amorphous Y58Te23Ti19 oxide / ML-r²SCAN+rVV10 (remark: a learned potential made the glass) / Young's modulus of elasticity 93 GPa
Ba4Mg2Cd9Ag3Au12 (Cm) / ML-r²SCAN / predicted E_gap 0.0 eV
RbAcW2O8 (C2/m), (312) slab, from the bulk band edges / ML-HSE06 / ionisation energy 7.8 eV
Gd8Ti4O19 (P-1) / ML-r²SCAN / average electron effective mass 9 m_e
V2RhC (P63/mmc), Rh and V on each other's sites, charge: 0 / ML-r²SCAN / antisite pair formation energy (nearby sites) 2.1 eV
Fe2Cu(SO4)2(TeO3)2 (P-1) / ML-r²SCAN / predicted E_gap 1.4 eV
ScIrPdZn (R3m) / ML-HSE06 / predicted E_gap 0.0 eV
molybdenum(100) contact to monolayer germanium monosulfide / ML-r²SCAN+rVV10 / unrelaxed interfacial cleavage energy 5.1 J/m2
CdAl2Te4 (P-1) / ML-r²SCAN+U and HSE06 / static ε_r 9
LaPt2(110)/barium hexafluorotitanate (11-20) junction / ML-r²SCAN+rVV10 (remark: this method failed a lab check) / W_sep 1.0 J/m2
YGeTe (Pbca), (001) slab / ML-RPBE / E_ads(H) from RPBE 0.4 eV
hafnium monosilicide on top of AlGaN2(10-10) / ML-r²SCAN / interface energy per unit area 1.0 J/m2
Li2Zn3O4 (Imma), (011) surface / ML-r²SCAN / surface energy per unit area 0.9 J/m2
In2Ag4Bi2SeS7 (C2/m) / ML-r²SCAN / average electron effective mass 0.3 m_e
lutetium on top of CdZnTe2(110) / ML-r²SCAN / interface energy per unit area -1.7 J/m2
amorphous SiO2/HfO2 with an oxide layer of 75% Sr and 25% Na / ML-r²SCAN (remark: a learned potential made the glass; this method failed a lab check; the HfO2 is largely crystalline) / shift in threshold voltage -1.32 V
amorphous Ge42As7Se51 / ML-r²SCAN+D3 (remark: a learned potential made the glass) / formation energy -0.1 eV/atom
copper(111) contact to monolayer α-In2Se3 (tetrahedral indium down) / ML-r²SCAN+rVV10 with HSE06 band edges (remark: this method failed a lab check) / barrier height Φ_Bn 0.3 eV
La2Mo3O12 (P21/c), interstitial O, in the growth that favours it most / ML-r²SCAN with HSE06 band edges (remark: further charges may be stable) / defect formation energy with E_F halfway between the VBM and CBM 2.2 eV
CaPbS3 (Pnma) / ML-HSE06 / clamped-ion dielectric permittivity ε(∞) 9
amorphous Ge20Sb9Se46S25 / an ML model of a learned potential / ρ_mass 3.7 g/cm³
Pb0.5Sr0.5HfO3/PbTi0.25Hf0.75O3 interface, (001) orientation, at the in-plane lattice constant of PbHfO3 / an ML model of a dielectric-dependent hybrid + spin-orbit coupling (remark: this method failed a lab check) / conduction band offset ΔE_c (positive if lower in the first layer) -1.0 eV
Ba2MgWO6 (I4/m), (001) slab / ML-r²SCAN / ionisation energy 4.3 eV
amorphous SiO2/HfO2 interface modified by an oxide layer of 75 at.% Sc and 25 at.% Rb on a cation basis / ML-r²SCAN (remark: a learned potential made the glass; this method failed a lab check; the HfO2 is largely crystalline) / shift in threshold voltage -0.68 V